A fitted model's guesses for possibly hypothetical materials (not simulated directly).

According to ML-r²SCAN, CaIrO5Zn (space group C2/c, no. 15) has an estimated band gap of 0.4 eV.